Bi2OSe2 in C2/m, no. 12, (11-2) surface, from the bulk band edges by ML-r2SCAN+rVV10 → ionisation energy 5.30 eV
AgPS in Pnma, no. 62, interstitial F atom by an ML model of the study of a defect (r2SCAN, against HSE06's band edges) (remark: further charges may be stable) → defect formation enthalpy at mid-gap EF under the growth conditions most favourable to the defect 1.08 eV
Pm-3m ScPd3(111) on R-3m KLaO2(10-14) by ML-r2SCAN+rVV10 with HSE06 band edges (remark: this method failed a lab check) → n-type SBH 1.78 eV
Zr5H18C25BrN3 in P1 by ML-r2SCAN+rVV10 → hole effective mass mp* 2.61 m_e